ML-r²SCAN+rVV10 gives a-Te-Se-Ge (25 at.% Se and 9 at.% Ge, balance Te) (remark: a learned potential made the glass) a ρ of 5.3 g/cm3. ML-r²SCAN+rVV10 with HSE06 band edges gives a Sn(B) center in zinc-blende boron antimonide (remark: further charges may be stable) an E(1+/0) - E_VBM of 1.3 eV. ML-r²SCAN+U predicts that cobalt(II) niobate (space group P321) has an effective mass of holes of 9 m_e. ML-DFT-HSE06 gives Au4PtMnMg2S8 (space group Amm2) a predicted energy band gap of 0.6 eV.